Surrogate-model predictions for materials that may not exist (not simulated directly)

triclinic Ca2Te3O8 (space group No. 2) (at T = 300 K) was studied in ML-r2SCAN+U, where its lattice thermal conductivity κl in the absence of isotopic disorder equals 1.65 W m⁻¹ K⁻¹.
orthorhombic Sc2ZnIn3 (001) (space group No. 69) was studied in ML-DFT (PBEsol), where its vacuum work function equals 3.87 eV.
hexagonal InBiTe3 (space group No. 186) was studied in ML-r2SCAN+rVV10, where its E_form equals -0.30 eV per atom.
Within ML-r2SCAN+rVV10, the (110) surface of Li3NbSe2O2 (space group Cmm2) is found to have a specific surface energy of 0.41 J m-2.
Within ML-r2SCAN+rVV10, the cubic ZnS(100)/cubic GaSb(110) interface (remark: this method failed a lab check) is found to have a work of separation of 0.68 J m-2.
CsAgBr2 (space group Cmcm) was studied in ML-r2SCAN and r2SCAN+rVV10, where its static dielectric constant equals 7.3.
orthorhombic RbBiO2 (space group No. 60) was studied in ML-HSE06 hybrid DFT, where its electronic contribution to the dielectric constant equals 3.55.
the InAlAs (In content 87.5%)/AlGaSb (Al content 56.25%) interface (substrate: In0.75Al0.25As(001)) was studied in ML-HSE06+SOC (remark: this method failed a lab check), where its valence band step from Al0.5625Ga0.4375Sb to In0.875Al0.125As equals -0.56 eV.